# Neural-network predictions for materials that may not exist

We ran ML-r2SCAN meta-GGA on rhombohedral K3PO4·3H2O [R3, no. 146] and found that its hole mass is 27.6 m_e.
When triclinic C7H5LaO7S [P-1, no. 2] is calculated with ML-r2SCAN+rVV10, the hole mass is 7.6 m_e.
When monoclinic Cu2MnF8 [C2/m, no. 12] is calculated with ML-r2SCAN+U, the hole mass is 4.5 m_e.
When RbTlGa2Br8 [R-3] is calculated with ML-r2SCAN+rVV10, the hole mass is 5.0 m_e.